Estimates for ideal, clean interfaces

1. Na(111)/6H SiC(0001)B interface: ML-estimated r2SCAN+rVV10 (remark: this method failed a lab check: work of separation) W_sep 2.3 J m⁻²